Neural-network predictions for real and hypothetical materials (not calculations).

[ML-r2SCAN+rVV10 with HSE06 band edges] Ni₃Si(100)/NaBr(100) interface (remark: this method failed a lab check): electron barrier = 1.34 eV
[ML-r2SCAN+rVV10] rhombohedral Rb₂EuBr₄ in R3̄m, no. 166: hole mass = 28.7 m_e
[ML-r2SCAN] Ba3Te4Pb3S3I2O22 in P-1, at 300 K: isotopically pure lattice thermal conductivity = 0.69 W/(m K)
[ML-r2SCAN] tetragonal Ni₃SiS₄ in I4̄2m, no. 121: estimated band gap = 0.00 eV
[ML-r2SCAN] ZrCu₅/InP(100) Schottky contact: interface energy = 0.17 J/m²
[ML-r2SCAN+rVV10] Ge₀.₁₉Sb₀.₄₂Te₀.₂S₀.₁₉ glass (remark: a learned potential made the glass): density = 5.29 g/cm³
[ML-r2SCAN+rVV10] triclinic Ca₂In₆Sn₂Se₉S₄ in P1̄, no. 2: hole mass = 1.04 m_e
[ML-HSE06] orthorhombic strontium hafnium sulfide in Pmc2₁, no. 26, Sr antisite on the Hf site (remark: further charges may be stable): transition level above valence band (+1/0) = 0.38 eV
[ML-r2SCAN and r2SCAN+rVV10] rhombohedral ordered Na₃.₅Li₃.₅N₂Cl in R3̄m, no. 166: static dielectric constant = 11.4
[ML-r2SCAN+rVV10] rhombohedral Rb₂K₂ZnSb₂ in R3̄m, no. 166, at 300 K: isotopically pure lattice thermal conductivity = 0.83 W/(m K)
[ML-r2SCAN] YTe/ZnS(001) Schottky contact: interface energy = -1.02 J/m²
[ML-r2SCAN] ZrLa/amorphous HfO₂ (remark: a learned potential made the glass): unrelaxed work of separation = 3.01 J/m²